Formula	Method	Barrier height Φ_Bn [eV]
Al₃Sc (111)/Li-terminated LiAlO₂ (101) (γ-LiAlO2 type) interface	ML-r²SCAN+rVV10 with HSE06 band edges	2.02